Estimated by a model fitted to DFT

Calculations on O migration by the interstitial mechanism in AlAs (space group F-43m) (zinc-blende, charge -2) with ML-estimated HSE06 hybrid DFT yield a migration barrier of 2.11 eV.
With estimated r2SCAN meta-GGA, we obtain for diffusion of Ta-site B via Ta vacancies in bcc Ta a migration barrier of 1.19 eV.
Calculations on interstitial As (As_i) diffusion in bulk 2H-S2W (q = +3) with ML-estimated HSE06 hybrid DFT yield a migration barrier of 1.37 eV.
Calculations on Ag on Hf's site next to C on O's site in monoclinic HfO2 (space group P21/c) with ML-HSE06 hybrid DFT yield an E_bind (Ag_Hf′′′ + C_O′′ → (Ag_Hf–C_O)′′′′′, positive means attraction) of -1.33 eV.
With ML-HSE06 hybrid DFT, we obtain for an As dopant on an In site paired with interstitial vanadium in cubic In2O3 an E_bind (neutral pair from neutral constituents, positive means attraction) of 1.31 eV.
With surrogate r2SCAN meta-GGA, we obtain for diffusion of O-site Cl via O vacancies in garnet Al5O12Y3 (q = +1) a migration barrier of 3.36 eV.
With surrogate r2SCAN meta-GGA, we obtain for interstitial Ar (Ar_i) diffusion in ordered ferroelectric HfO4Zr (q = 0) a migration barrier of 1.57 eV.
With estimated r2SCAN meta-GGA, we obtain for interstitial As (As_i) diffusion in rutile GeO2 (q = +1) a migration barrier of 0.93 eV.
With ML-predicted r2SCAN meta-GGA, we obtain for interstitial Ta (Ta_i) diffusion in CdTe (q = 0) a migration barrier of 0.87 eV.
Calculations on N on O's site next to a vacancy of Be in wurtzite BeO (space group P63mc) with estimated HSE06 hybrid DFT yield an E_bind (N_O× + V_Be× → (N_O–V_Be)×, positive means attraction) of 2.8 eV.
Calculations on antisite Hf on the O sublattice paired with a W dopant on a Si site (Hf_O–W_Si) in zircon-type HfO4Si with estimated HSE06 hybrid DFT (remark: shallow levels aren't counted) yield a (+8/+6) defect level above the top of the valence band of 1.23 eV.
With ML-estimated HSE06 hybrid DFT, we obtain for a Hf dopant on a Ga site paired with a Li dopant on a Ga site (Hf_Ga–Li_Ga) in CuAu-type As2GaIn (ordered alloy) an E_bind (Fermi level at the valence band maximum, positive means attraction) of 0.39 eV.